a-Ge0.7Si0.3O2 on top of InGaAs2 | ML-r²SCAN with hybrid band edges (remark: a learned potential made the glass; this method failed a lab check) | electron barrier: 2.44 eV
KTl2Ag2F12 [Cm, #8] | ML-r2SCAN | hole mass: 5.7 m_e
IrO2/Si (111) contact, with In segregated at the interface | ML-r²SCAN with HSE06 band edges (remark: this method failed a lab check) | electron barrier: 0.52 eV
ZnWO4 (010)–Ru (0001) interface | ML-r²SCAN+rVV10 with HSE06 band edges | electron barrier: 0.58 eV
Bi [R-3m, #166], Sn at infinite dilution | ML-r²SCAN+rVV10 | heat of solution from its element: 0.24 eV
Al0.125Ga0.875As0.625Sb0.375/AlGaAs (Al fraction 0.25) heterostructure, (001) orientation, at the in-plane lattice constant of GaSb | ML-HSE06 + spin-orbit coupling (remark: this method failed a lab check) | hole barrier from the first layer into the second: 0.20 eV
LiSc2TaO6 [Pnnm, #58], 300 K | ML-r2SCAN | isotopically pure lattice thermal conductivity: 3.8 W/(m K)
Ga/H-terminated diamond (110) contact | ML-r2SCAN | interface energy: -0.24 J/m²
LaPd5/ZnO (0001) contact | ML-r²SCAN with HSE06 band edges (remark: this method failed a lab check) | electron barrier: -0.60 eV
BeSrAlNbO6 [F-43m, #216] | ML-r²SCAN, quasi-harmonic to first order | mean linear thermal expansion at 300 K by r2SCAN: 7.9 10⁻⁶/K
Fm-3m SrSe(100) on P-4m2 AlInP2(100) [zincblende (110)], fit 4 | ML-r²SCAN+rVV10 with HSE06 band edges | valence offset (film less substrate): -0.41 eV
tantalum lanthanum lead oxide glass (Ta0.81La0.11Pb0.08O2.27) | ML-r²SCAN+rVV10 (remark: a learned potential made the glass) | density: 7.57 g/cm³
FeGeO4 [Cmcm], at 300 K | ML-r²SCAN+U | isotopically pure lattice thermal conductivity: 11.8 W/(m K)
Ca5ZnO6 [Immm], at 300 K | ML-r2SCAN | isotopically pure lattice thermal conductivity: 2.69 W/(m K)
MnTeO3 [P41, #76] | ML-r²SCAN+rVV10 | formation energy: -1.50 eV per atom
Y2RhPd [P4/mmm, #123] | ML-PBEsol | formation energy: -0.83 eV per atom